1. YCaIO<sub>6</sub> [No. 163], antisite I on the Y sublattice (IY): ML-hybrid DFT (HSE06) (remark: further charges may be stable) transition level above valence band (0/-1) 3.46 eV